Surrogate-model predictions

{"formula": "NiSi2", "case": "O_Si with a neighbouring V_Si, fluorite-type", "xc": "ML-predicted r2SCAN", "energy barrier for diffusion (excluding formation) [eV]": 1.64}
{"formula": "Y3Al5O12", "case": "Ga on interstitial sites, q = +3, garnet", "xc": "ML-predicted r2SCAN", "migration barrier [eV]": 0.77}
{"formula": "Al2O3", "case": "Co interstitial carrying total charge 0, corundum", "xc": "ML-predicted r2SCAN", "migration energy [eV]": 1.74}
{"formula": "Y2O3", "sg": "Ia-3", "case": "diffusing Bi interstitials in the -1 charge state, bixbyite", "xc": "ML-estimated HSE06", "diffusion barrier [eV]": 1.19}
{"formula": "HfO2", "case": "interstitial Pd atom [+2], monoclinic", "xc": "ML-estimated r2SCAN", "hopping barrier for long-range diffusion [eV]": 3.67}
{"formula": "zinc-blende ZnS", "case": "Si interstitial in charge state 0", "xc": "ML-r2SCAN", "migration barrier [eV]": 0.82}
{"formula": "TiSi2", "case": "substitutional Mg on the Si sublattice diffusing with a Si vacancy, C54", "xc": "surrogate r2SCAN", "migration barrier [eV]": 1.34}
{"formula": "bixbyite Sc2O3", "case": "Fe atom at an interstitial site with charge +1", "xc": "ML-estimated r2SCAN", "migration energy [eV]": 1.22}
{"formula": "SiC", "sg": "F-43m", "case": "Hf migration by the interstitial mechanism, 3C, charge 0", "xc": "ML-r2SCAN", "activation energy for migration [eV]": 1.76}
{"formula": "La2O3", "case": "interstitial Nb, q = +1, hexagonal", "xc": "estimated r2SCAN", "hopping barrier for long-range diffusion [eV]": 1.31}
{"formula": "BeO", "sg": "P63mc", "case": "+3 state of N_int, wurtzite", "xc": "estimated r2SCAN", "migration barrier [eV]": 1.94}
{"formula": "zinc-blende BAs", "case": "Pd interstitial carrying total charge 0", "xc": "ML-r2SCAN", "migration barrier [eV]": 1.11}
{"formula": "WSe2", "case": "interstitial Ni atoms in the +1 charge state, bulk 2H", "xc": "surrogate HSE06", "migration barrier [eV]": 0.83}
{"formula": "ZnTe", "case": "Ti_Zn bound to a nearest-neighbour Zn vacancy [-2], zinc-blende", "xc": "ML-r2SCAN", "hopping barrier for long-range diffusion [eV]": 1.46}
{"formula": "ZrO2", "sg": "P42/nmc", "case": "Al in interstitial configuration in charge state +3, tetragonal", "xc": "surrogate r2SCAN", "migration barrier [eV]": 2.06}
{"formula": "InGaAs2", "sg": "P-4m2", "case": "Ti migration by the interstitial mechanism, ordered zinc-blende, charge +1", "xc": "ML-predicted r2SCAN", "migration enthalpy [eV]": 0.96}
{"formula": "Si2N2O", "case": "Sn interstitial, q = +2, orthorhombic", "xc": "ML-estimated r2SCAN", "kinetic barrier to long-range diffusion [eV]": 0.94}
{"formula": "MgO", "case": "As in interstitial configuration carrying total charge +1, rock-salt", "xc": "surrogate HSE06", "migration barrier [eV]": 0.77}
{"formula": "zinc-blende InP", "case": "diffusing H interstitials carrying total charge -1", "xc": "surrogate HSE06", "energy barrier for diffusion (excluding formation) [eV]": 1.11}
{"formula": "rutile TiO2", "case": "substitutional As on the O sublattice diffusing with a O vacancy [+1]", "xc": "ML-predicted r2SCAN", "energy barrier for diffusion (excluding formation) [eV]": 1.88}
{"formula": "ZnO", "case": "vacancy-assisted In on Zn sites (with V_Zn), q = -1, wurtzite", "xc": "surrogate r2SCAN", "rate-limiting migration barrier [eV]": 1.19}
{"formula": "GaSb", "case": "interstitial Zr atom in the +1 charge state, zinc-blende", "xc": "ML-estimated r2SCAN", "migration barrier [eV]": 1.59}
{"formula": "Si", "case": "Se on interstitial sites [0], diamond-cubic", "xc": "ML-estimated r2SCAN", "diffusion barrier [eV]": 1.36}
{"formula": "Cu2O", "sg": "Pn-3m", "case": "Si_int in charge state 0, cuprite", "xc": "estimated r2SCAN", "kinetic barrier to long-range diffusion [eV]": 0.66}